formula	space group	case	functional	remark	result
ordered Ba0.2Ca0.8Te	I4/mmm	-	ML-r²SCAN+rVV10	-	electron band mass 0.40 m_0
MgGa2GeSb4	I-42m	-	ML-r²SCAN+rVV10	-	modulus of elasticity in shear 25.3 GPa
VCoGa2	P4/mmm	-	ML-DFT-r2SCAN	-	E_f -0.23 eV atom⁻¹
Te0.35As0.34Se0.31 glass	-	-	ML-DFT-HSE06	a learned potential made the glass	estimated E_g (without band tails) 1.63 eV
HgGeSe3	Pnma	-	ML-DFT-r2SCAN	-	B_0 19.1 GPa
Fm-3m LiF(100) on I-42d AgInS2(110), fit 2	-	-	ML-r²SCAN+rVV10 with HSE06 band edges	-	E_v(LiF) - E_v(AgInS2) -4.26 eV
Fm-3m Al(111) on R-3c NdAlO3(10-11)	-	-	ML-r²SCAN+rVV10 with HSE06 band edges	this method failed a lab check; 4f levels left out	Φ_Bn 1.30 eV
cubic ZrO2(110) deposited on sodalite-type Ca4Al6O13(100)	-	-	ML-r²SCAN+rVV10	this method failed a lab check	W_sep 1.68 J/m^2
CH4N6	P21/c	(210) surface	ML-DFT-r2SCAN	-	γ_surf 0.11 J/m^2
S0.41Ge0.34Ga0.18Se0.07 glass	-	-	ML-r²SCAN+D3	a learned potential made the glass	estimated E_g (without band tails) 1.77 eV
PbYCuSe3	Cmcm	-	ML-DFT-r2SCAN	-	directionally averaged lattice thermal conductivity κ_l at 300 K for a monoisotopic composition (Peierls–Boltzmann equation, r2SCAN) 0.79 W/(m K)
C14H8Br2	P2_1	-	ML-DFT-HSE06	-	estimated E_gap 3.41 eV
K3Tl3CaBr8	R-3m	(10-113) surface, from the bulk band edges	ML-DFT-HSE06	-	E_vac − E_VBM 6.24 eV
ScMn5Al7	Imm2	-	ML-DFT-r2SCAN	-	E_f -0.30 eV atom⁻¹
tetragonal BaAl2Te4(100) covered by hexagonal TiSe(10-10)	-	-	ML-r²SCAN+rVV10 with HSE06 band edges	this method failed a lab check	Φ_Bn 0.25 eV
Zr3GeO8	P-43m	-	ML-DFT-r2SCAN	-	average linear thermal expansion coefficient at 300 K 6.2 ×10⁻⁶ K⁻¹
ArNa7Cu7Se2S14	C2/c	(110) surface plane	ML-DFT-r2SCAN	-	E_vac − E_VBM 4.47 eV
C2Ga	Cmmm	Ga/C site exchange, charge: 0	ML-DFT-r2SCAN	-	formation energy of a pair of neighbouring anti-site defects 3.79 eV
aluminum silicon hafnium oxynitride glass (Si/(Al+Si+Hf) = 0.2, Hf/(Al+Si+Hf) = 0.13, N/(N+O) = 0.5)	-	-	ML-r²SCAN with HSE06's shift	a learned potential made the glass; this method failed a lab check	estimated Tauc-plot optical bandgap 4.26 eV
Rh(111) on top of VC(001)	-	-	ML-r²SCAN+rVV10	this method failed a lab check	W_sep 3.55 J/m^2
Sr2Ti3O8	C2/m	Nb replacing Ti, in the growth that favours it most	ML-r²SCAN with HSE06 band edges	further charges may be stable	midgap formation energy -0.78 eV
La2Zr9Ti6Bi2O36	P1	-	ML-DFT-HSE06	-	static dielectric constant κ 44.5
Ta3Pt4	I4/mmm	(001) surface plane	ML-DFT-r2SCAN	-	workfunction 4.99 eV
Gd2Cr7N9	P-3m1	-	ML-DFT-HSE06	-	modulus of elasticity in shear 159 GPa
WPt12Zn3	P4/mmm	-	ML-DFT-r2SCAN	-	estimated E_gap 0.00 eV
silicon lanthanum oxynitride glass (La/(Si+La) = 0.24, N/(N+O) = 0.5)	-	-	ML-r²SCAN+rVV10	a learned potential made the glass	Young modulus 123 GPa
CoMnSiO4	Pnma	-	ML-r²SCAN+U	-	E_f -2.31 eV atom⁻¹
SrLa24Fe3As8	Pmm2	-	ML-DFT-r2SCAN	-	modulus of elasticity in shear 19.9 GPa
Rb9Ca4AlH20	P1	-	ML-DFT-r2SCAN	-	estimated E_gap 3.38 eV
BiPO4	I4_1/amd	(118) surface plane	ML-DFT-r2SCAN	-	E_vac − E_VBM 7.30 eV
MoNi3	R-3m	(10-14) surface plane	ML-DFT-PBEsol	-	γ_surf 2.70 J/m^2
Li6MgNi7O16	P-1	-	ML-DFT-r2SCAN	-	E_f -1.55 eV atom⁻¹